Output of a DFT surrogate for known or invented materials (not calculations):

Task: estimate the ML-DFT (r2SCAN) result for the indium silicide InSi (Cmmm).
Answer: ε″(633 nm) 26.4

Task: estimate the ML-r²SCAN+U and HSE06 result for TlFeCl₂F₂ (P3̄m1).
Answer: wavenumber of the most intense infrared band 398 cm-1